Rough figures, taken from calculations and perturbed at random.

Note on P63/mmc Tc(10-11) on Pm-3m Sr3BiN(100) (remark: this method failed a lab check: work of separation): W_sep with approximate r2SCAN+rVV10 is about 2.41 J/m².
The entry for a defect pair of a C-for-O substitution and a Ta-for-Hf substitution in monoclinic HfO2 (P21/c) records the approximate HSE06 charge-state transition level (-/2+) referenced to the VBM as 2.60 eV.
In this work, the Ev(Hg0.5625Cd0.3125Mg0.125Te) - Ev(CdTe) for Hg0.5625Cd0.3125Mg0.125Te/CdTe on CdTe(001) at the approximate HSE06 with spin–orbit coupling level is 0.04 eV.
The predicted charge-state transition level (2-/-) referenced to the VBM for a defect pair of interstitial C and F at an interstitial site in 4H-SiC (P63mc), using approximate r²SCAN, is about 2.05 eV.
Method: approximate r2SCAN+rVV10 with HSE06 band edges; property: Ec(ScAl3N4) - Ec(Bi2MoO6); structure: the ScAl3N4(010) (Cm) [wurtzite (11-20)]/Bi2MoO6(120) (Pca21) interface; value: 2.8 eV.
Modelling Fe incorporated on Al or Ga sites at the AlN/GaN(0001) heterojunction interface (2.85×10¹⁴ per cm²) with approximate HSE06, one finds that the partition energy in AlN relative to GaN is -0.19 eV.
Using approximate HSE06, we find that the pairing energy (neutral pair from neutral constituents, positive if bound) for a defect pair of a Cl-for-O substitution and a Ga-for-Zn substitution in zincite (ZnO) is -0.38 eV.
We report the approximate r²SCAN energy barrier for three-dimensional migration for interstitial Ge (Ge(i)) diffusion in TiO2 (I41/amd, anatase, +4 charge state) as 1.52 eV.
Turning to the La2O3(0001) (P-3m1)/C(111) (Fd-3m) interface, the approximate r2SCAN+rVV10 with HSE06 band edges Ev(La2O3) - Ev(C) amounts to about -0.3 eV.
The approximate r²SCAN prediction for the energy barrier for three-dimensional migration of O migration by the interstitial mechanism in CoSi2 (Fm-3m, fluorite-type) is about 1.10 eV.
The table lists the approximate HSE06 with spin–orbit coupling Ev(Hg0.375Zn0.625S0.125Te0.875) - Ev(ZnTe) for the interface of Hg0.375Zn0.625S0.125Te0.875 with ZnTe, strained to GaSb (110) as about -0.03 eV.
Applied to a defect pair of an O-for-C substitution and a S-for-C substitution in 4H-SiC (P63mc) (remark: O_C–S_C(+4) may not be converged), approximate r²SCAN gives the minimum energy found with respect to the nearest pair for charge +4 and defect–defect distance 4.35 Å as -0.42 eV.
The approximate HSE06 value of the ΔE_seg (bulk Si → interface) for O (interstitial) at the boundary between the Si0.5Ge0.5 layer and the underlying Si(110) (1.19×10¹⁴ per cm²) (remark: the alloy is an ordered stand-in) is -0.17 eV.
With the approximate r2SCAN with HSE06 band edges functional, the hole barrier height for Al on a 3C-SiC(110) substrate (remark: this method failed its lab check) works out to about 1.7 eV.
The Ec(GaSe) - Ec(antimonene) for 1L-GaSe/1L-antimonene, according to approximate r2SCAN+rVV10 with HSE06 band edges, is -0.12 eV.
Within the approximate r²SCAN approximation, the charge-state transition level (-/0) referenced to the VBM for a defect pair of a C-for-Si substitution and a missing O atom in alpha-quartz SiO2 (P3221) (remark: C_Si–v_O(0) may not be converged; C_Si–v_O(0) has rearranged away from the named sites) takes the value about 6.11 eV.
For Mn5Ge3(10-10) (P63/mcm) on AlInP2(100) (P-4m2) [zincblende (110)] (remark: this method failed a lab check: work of separation), the W_sep expected from approximate r2SCAN+rVV10 is 1.40 J/m².
With the approximate HSE06 functional, the pairing energy (neutral pair from neutral constituents, positive if bound) for a defect pair of a Ta-for-Sn substitution and a missing O atom in rutile SnO2 (P42/mnm) works out to -0.56 eV.
